Na2In2SnS6 (ML-estimated band gap: 3.09 electron-volts)

BaTi4Cu3O12 (ML-estimated direct gap: 1.83 eV)

Sr2SmFe3O8 (ML-estimated transverse velocity: 3.66 km/s)

R-3m CsPrSe2 (ML-estimated band gap: 2.90 electron-volts)

RbBiSe1.9S0.1 (ML-estimated band gap: 1.06 electron-volts)

Cs2AgBiI0.8Br5.2 (ML-estimated band gap: 2.15 electron-volts)

MnBr1.5I0.5 (ML-estimated band gap: 5.06 electron-volts)

Mo0.98La0.02S2 (ML-estimated direct gap: 1.75 eV)